Estimates for ideal, clean interfaces

According to ML-r2SCAN+rVV10, Pa-3 PdSb2(100) on I4/mmm TaNi2(112) has a work per unit area to separate the interface into two free surfaces of 3.32 J m-2.
According to ML-r2SCAN+rVV10, P4/nmm NdOBr(001) on I-42d CuInSe2(110) has a work per unit area to separate the interface into two free surfaces of 0.24 J m-2.
At the ML-r2SCAN+rVV10 level, a FeNi(100)/IrO<sub>2</sub>(100) junction shows a work per unit area to separate the interface into two free surfaces of 3.96 J m-2.
According to ML-r2SCAN+rVV10, Fm-3m BaSe(100) on R-3 Y6WO12(11-20) has a work per unit area to separate the interface into two free surfaces of 0.89 J m-2.